Properties predicted by machine learning for known or invented materials:

Within ML-r2SCAN with HSE06 band edges, oxygen on the carbon site (OC) in B$_{4}$CO$_{4}$ [Cmc2$_{1}$, orthorhombic] (remark: further charges may be stable) is found to have a (+/0) thermodynamic transition level above the valence band edge of 3.74 eV. Within ML-HSE06, BiCdCaH [P4/nmm, tetragonal] is found to have an estimated VBM–CBM gap of 0.61 eV.